# ML estimates for known or invented materials (not simulated directly)

La3Y6Zr3V4Fe (Imm2)
functional: ML-r2SCAN
ω_p: 1.6 eV

BaMn3S4 (I-42d)
functional: ML-GW (G0W0 from r²SCAN)
estimated electronic band gap: 3.0 eV